# A fitted model's guesses for real and hypothetical materials

When a film of crystalline IrNbC₂ on a-Al₂O₃ is calculated with ML-r2SCAN (remark: a learned potential made the glass; this method failed a lab check), the effective gate work function φm,eff is 4.34 eV.
When a film of Ga₃Hf on a-SiO₂ is calculated with ML-r2SCAN (remark: a learned potential made the glass; this method failed a lab check), the effective gate work function φm,eff is 4.31 eV.